# Surrogate-model predictions for known or invented materials (not simulated directly)

compound  symmetry  method  bulk modulus B$_{0}$ [GPa]
La3BiNTe  P21/m  ML-r²SCAN  47.5